ML-r²SCAN gives CdFe7SeS7 [Pnma] (remark: without LO-TO splitting) an ω_max(Γ) of 368 cm⁻¹.
ML-r²SCAN predicts that LiClO2 [C2/m] (remark: without LO-TO splitting) has an ω_max(Γ) of 870 cm⁻¹.
ML-r²SCAN predicts that Hf3Zn3O [Fd-3m] (remark: without LO-TO splitting) has an ω_max(Γ) of 458 cm⁻¹.
ML-r²SCANh gives CuGaO2 [P63/mmc] (remark: without LO-TO splitting) an ω_max(Γ) of 785 cm⁻¹.
ML-r²SCAN predicts that PtBi2 [P41] (remark: without LO-TO splitting) has an ω_max(Γ) of 145 cm⁻¹.
ML-r²SCAN+U gives Ca3CoTa2O9 [P-3m1] (remark: without LO-TO splitting) an ω_max(Γ) of 884 cm⁻¹.
ML-r²SCAN gives AuRhS2 [C2/c] (remark: without LO-TO splitting) an ω_max(Γ) of 419 cm⁻¹.
ML-r²SCAN predicts that CrNiMo3Pt2 [Fd-3m] (remark: without LO-TO splitting) has an ω_max(Γ) of 276 cm⁻¹.
ML-r²SCAN predicts that Y2GeO4S [P-1] (remark: without LO-TO splitting) has an ω_max(Γ) of 794 cm⁻¹.
ML-r²SCAN gives Li6Ge2O7 [C2/c] (remark: without LO-TO splitting) an ω_max(Γ) of 847 cm⁻¹.
ML-r²SCAN gives CuKS2 [I-42d] (remark: without LO-TO splitting) an ω_max(Γ) of 388 cm⁻¹.
ML-r²SCAN+rVV10 gives Ba2DyMnSi2Se8 [Cmc21] (remark: without LO-TO splitting) an ω_max(Γ) of 484 cm⁻¹.
ML-r²SCAN gives Ti3Ru2Te11 [C2/c] (remark: without LO-TO splitting) an ω_max(Γ) of 276 cm⁻¹.
ML-r²SCAN predicts that Ba2YMn4O8 [Pm-3m] (remark: without LO-TO splitting) has an ω_max(Γ) of 558 cm⁻¹.
ML-r²SCAN gives BaMn3S4 [R-3m] (remark: without LO-TO splitting) an ω_max(Γ) of 300 cm⁻¹.
ML-r²SCAN+rVV10 predicts that Cs2NaTaTe4 [C2/c] (remark: without LO-TO splitting) has an ω_max(Γ) of 232 cm⁻¹.
ML-r²SCAN+rVV10 predicts that ZnIn2Se4 [I-4] (remark: without LO-TO splitting) has an ω_max(Γ) of 224 cm⁻¹.
ML-r²SCAN gives Pb2TeO5 [C2/c] (remark: without LO-TO splitting) an ω_max(Γ) of 716 cm⁻¹.
ML-r²SCAN+U predicts that Ba4Mn3O7(BO3) [Amm2] (remark: without LO-TO splitting) has an ω_max(Γ) of 1307 cm⁻¹.
ML-r²SCAN predicts that YFe [Cmcm] (remark: without LO-TO splitting) has an ω_max(Γ) of 216 cm⁻¹.
ML-r²SCAN gives Mg8Pd2Ag [C2/m] (remark: without LO-TO splitting) an ω_max(Γ) of 297 cm⁻¹.
ML-HSE gives Na4CdTeO6 [P21] (remark: without LO-TO splitting) an ω_max(Γ) of 666 cm⁻¹.
ML-r²SCAN+U gives LuVSbO6 [C2/c] (remark: without LO-TO splitting) an ω_max(Γ) of 742 cm⁻¹.
ML-r²SCAN predicts that SnSi [P63mc] (remark: without LO-TO splitting) has an ω_max(Γ) of 401 cm⁻¹.